# A fitted model's guesses for real and hypothetical materials

Compound & Theory & Remark & Valence band lineup (first layer measured from the second layer) [eV] \\
\hline
InAsP (P fraction 0.6875)/ZnTe heterojunction, pseudomorphic on InP(110) & ML-HSE06 + SOC & this method failed a lab check & -0.3 \\